Output of a DFT surrogate for known or invented materials (not simulated directly)

compound & space group & case & functional & result \\
\hline
PdFe2F6 & Cmce & at 300 K & ML-DFT (r2SCAN) & 4ph percentage of the scattering rate of heat-carrying modes 9.6 \\
BZnAu2 & P4mm & - & ML-DFT (r2SCAN) & resistivity × MFP, worst axis 17.4 ×10⁻¹⁶ Ω m² \\
Rh3WPd4 & P4/mmm & - & ML-DFT (r2SCAN) & ε″ (interband, 1.25 eV) 59.5 \\
VNbSe4 & P-4m2 & - & ML-r²SCAN+rVV10 & specific heat at constant volume at 298 K 0.304 J/g·K \\